Predictions of a model fitted to DFT for materials that may not exist (not first-principles results):

C14H14O2S in Pc, (11-1) surface, from the bulk band edges / ML-hybrid DFT (HSE06) / VBM depth below vacuum 5.94 eV